Properties predicted by machine learning for possibly hypothetical materials (not simulated directly):

ML-r2SCAN meta-GGA gives CaMg₇WO₄(SO₄)₇ [P1] an estimated band gap Eg of 4.58 eV.

ML-r2SCAN meta-GGA gives Ti₆Nb₁₈FeSi₁₈ [Cm] an estimated band gap Eg of 0.00 eV.

ML-r2SCAN meta-GGA predicts that IrPtGe₅ [Pm] has an estimated band gap Eg of 0.00 eV.

ML-r2SCAN meta-GGA gives Mg3AgGa2 [P4/mmm] an estimated band gap Eg of 0.00 eV.

ML-r2SCAN meta-GGA gives Ni5AlP2 [Immm] an estimated band gap Eg of 0.00 eV.

ML-r2SCAN meta-GGA gives Ta12SiBi6Au2 [P4/nmm] an estimated band gap Eg of 0.00 eV.

ML-r2SCAN meta-GGA gives Y₁₉Zn₄Ni₃Ge₆Pt₂ [P4/nbm] an estimated band gap Eg of 0.00 eV.

ML-r²SCAN+U gives Ba₁₀MnRu₄O₂₀ [P6₃mc] an estimated band gap Eg of 0.45 eV.